Crystal	Symmetry	Case	Theory	Result
PtCo<sub>2</sub>SiB	I4mm	-	ML-DFT (r2SCAN)	plasmonic quality −ε1/ε2 at 633 nm 0.0
Lu2W3O12	P-421m	-	ML-r2SCAN+rVV10 and r2SCAN	largest thickness coupling k2 0.1 %
indium yttrium chloride InYCl<sub>6</sub>	C2	at 300 kelvin	ML-r2SCAN+U+rVV10	lattice thermal conductivity in 100 nm grains 0.9 W/(m K)
Hf-Rh-In compound HfRhIn<sub>4</sub>	I4/mcm	-	ML-DFT (r2SCAN)	interband ε2 (0.75 eV) 43
manganese hafnium sulfide Mn<sub>6</sub>HfS<sub>8</sub>	Fm-3m	(100) facet, from the bulk band edges	ML-hybrid DFT (HSE06)	electron affinity 3.2 eV
potassium lead cerium bromide KPb<sub>2</sub>CeBr<sub>8</sub>	P2/m	-	ML-r2SCAN+U+rVV10	distance to the next valence band of its spin 0.89 eV
magnesium manganese aluminum sulfide Mg<sub>2</sub>Mn<sub>3</sub>AlS<sub>8</sub>	C2/m	(100) facet	ML-DFT (r2SCAN)	tensile surface stress averaged over directions 1.2 N/m
Fr<sub>10</sub>Al<sub>2</sub>Ga<sub>3</sub>Ag<sub>5</sub>H<sub>12</sub>F<sub>18</sub>	P2	-	ML-r2SCAN+U	universal anisotropy index 0.5
silver zirconium vanadium fluoride AgZr<sub>2</sub>VF<sub>11</sub>	C2/m	-	ML-r2SCAN+U	log moment slope with log volume 0.0
Mg-Au-Sn compound MgAu<sub>4</sub>Sn<sub>2</sub>	R-3m	-	ML-DFT (r2SCAN)	colour CIELAB (L*) 90
La-Al-Zn-Ag compound La<sub>4</sub>Al<sub>30</sub>Zn<sub>3</sub>Ag	Immm	-	ML-DFT (r2SCAN)	density 3.9 g/cm³
hafnium gallium boride Hf<sub>3</sub>Ga<sub>2</sub>B<sub>4</sub>	Cmce	-	ML-DFT (r2SCAN)	Young's modulus 301 GPa